None of the values below was calculated or measured; each is a machine-learned estimate of what the named method would yield. Some random noise has been added.

Method: surrogate DFT-HSE06; property: binding energy (positive if they attract) (between neutral defects); structure: a H–Nb defect pair (H_O–Nb_i) in ZrSiO4 (I41/amd); value: about 1.9 eV.
The binding energy of the complex (neutral defects, energy released on pairing) for a Si-for-O substitution paired with interstitial B in wurtzite zinc monoxide (#186), according to surrogate DFT-HSE06, is about 2.7 eV.
Q: What is the surrogate DFT-HSE06 pair binding energy (neutral defects, positive means attraction) for a vacancy of O next to Ta on Ga's site in β-Ga2O3 (C2/m)? A: -0.8 eV.
The table lists the surrogate DFT-HSE06 binding energy (positive if they attract) (between neutral defects) for the manganese-niobium pair (Mn(Al)–Nb(Al)) in AlAs as about 0.8 eV.
Applied to a vacant oxygen site adjacent to a gold dopant on a silicon site in zircon (ZrSiO4), surrogate DFT-HSE06 gives the pair binding energy (> 0 is attractive) for neutral defects as about 6.1 eV.
Property: pair binding energy (neutral pair from neutral constituents, energy cost of separating the pair); system: interstitial W next to interstitial Zr in HfZrO4 (Pc, an ordered alloy); surrogate DFT-HSE06 value: about 0.8 eV.
The surrogate DFT-HSE06 functional places the binding energy of the complex for neutral pair from neutral constituents (energy released on pairing) for Mg on Sn's site next to interstitial Fe in rutile SnO2 (P42/mnm) at about 4.51 eV.
Result for the (Bi_Zn–N_O) defect complex in wurtzite ZnO, surrogate DFT-HSE06 level, binding energy (energy cost of separating the pair) for neutral pair from neutral constituents: 2.1 eV.
For Ca on Be's site next to S on O's site in wurtzite BeO (P63mc), the surrogate DFT-HSE06 binding energy of the complex (neutral defects, positive if bound) is -0.4 eV.
For the pairing energy (neutral defects, positive means attraction) of interstitial Cr next to interstitial Hf in CuAu-I ordered InGaAs2 (P-4m2, an ordered alloy), surrogate DFT-HSE06 yields 1.5 eV.
Within the surrogate DFT-HSE06 approximation, the E_b (neutral pair from neutral constituents, positive means attraction) for interstitial N next to interstitial Pd in 2H-WSe2 (P63/mmc) takes the value 1.08 eV.
In this work, the binding energy of the complex for neutral defects (> 0 is attractive) for O on P's site next to Zr on In's site in zinc-blende InP (F-43m) at the surrogate DFT-HSE06 level is 0.7 eV.
For an As–In defect pair (As_{O}–In_{Ce}) in ceria (CeO2) (Fm-3m, #225), the surrogate DFT-HSE06 binding energy (neutral defects, positive if bound) is 2.4 eV.
The surrogate DFT-HSE06 pair binding energy (energy released on pairing) for neutral defects for a complex of a Ti interstitial defect and a substitutional La impurity at the Si site in O4SiZr (I4_1/amd, No. 141) is 7.0 eV.
What does surrogate DFT-HSE06 give for the binding energy (positive if they attract) (between neutral defects) of a Re-for-In substitution complexed with a Ca-for-In substitution (ReIn–CaIn) in indium(III) phosphide (InP)? 0.7 eV.
The surrogate DFT-HSE06 prediction for the pairing energy (positive if bound) for neutral defects of As on the O site next to Ba on the Si site in hafnium silicate (I41/amd, #141) is 3.7 eV.
Turning to the complex formed by an interstitial tantalum atom and an interstitial chromium atom in rutile SnO2, the surrogate DFT-HSE06 pair binding energy for neutral defects (positive if bound) amounts to about -0.18 eV.
